Surrogate-model predictions

According to ML-r2SCAN+rVV10, Cu (110) covered by Zr (0001) has a work per unit area to separate the interface into two free surfaces of 3.57 J m-2.
At the ML-r2SCAN+rVV10 level, Lu2Si2O7 (110) covered by cubic C (111) shows a work per unit area to separate the interface into two free surfaces of 1.73 J m-2.
According to ML-r2SCAN+rVV10, MnPS3 (001) covered by Mo3Te4 (10-11) (remark: this method failed a lab check: work of separation) has a work per unit area to separate the interface into two free surfaces of 0.22 J m-2.
At the ML-r2SCAN+rVV10 level, Pb3O4 (100) covered by Pt2Ge3 (201) (remark: this method failed a lab check: work of separation) shows a work per unit area to separate the interface into two free surfaces of 1.43 J m-2.
At the ML-r2SCAN+rVV10 level, NbAs2 (20-1) covered by Sn (100) shows a work per unit area to separate the interface into two free surfaces of 1.44 J m-2.
At the ML-r2SCAN+rVV10 level, LiO (0001) covered by Ru2Si (010) (remark: this method failed a lab check: work of separation) shows a work per unit area to separate the interface into two free surfaces of 1.06 J m-2.
At the ML-r2SCAN+rVV10 level, NbSb2 (20-1) covered by Fe (100) shows a work per unit area to separate the interface into two free surfaces of 2.84 J m-2.
According to ML-r2SCAN+rVV10, As2Se3 (010) covered by CoCr2O4 (110) has a work per unit area to separate the interface into two free surfaces of 0.79 J m-2.
According to ML-r2SCAN+rVV10, P6/mmm LaGa2(0001) on F-43m ZnS(110) (remark: this method failed a lab check: work of separation) has a work per unit area to separate the interface into two free surfaces of 1.62 J m-2.
According to ML-r2SCAN+rVV10, VTc (110) covered by TiB2 (10-11) has a work per unit area to separate the interface into two free surfaces of 5.2 J m-2.
According to ML-r2SCAN+rVV10, Im-3m Na(100) on Pm-3m NiAl(110) has a work per unit area to separate the interface into two free surfaces of 1.23 J m-2.
At the ML-r2SCAN+rVV10 level, tetragonal BaTiO3 (110) covered by AgLaOS (001) shows a work per unit area to separate the interface into two free surfaces of 0.69 J m-2.
According to ML-r2SCAN+rVV10, BeO2H2 (001) covered by MgSe2 (100) has a work per unit area to separate the interface into two free surfaces of 0.92 J m-2.
According to ML-r2SCAN+rVV10, YAlO3 (001) covered by Ti2GaC (10-10) (remark: this method failed a lab check: work of separation) has a work per unit area to separate the interface into two free surfaces of 1.54 J m-2.
At the ML-r2SCAN+rVV10 level, RbBr (100) covered by SnSe (010) (Cmcm) shows a work per unit area to separate the interface into two free surfaces of 0.25 J m-2.
According to ML-r2SCAN+rVV10, ScPt3 (111) covered by ScSb (100) has a work per unit area to separate the interface into two free surfaces of 2.39 J m-2.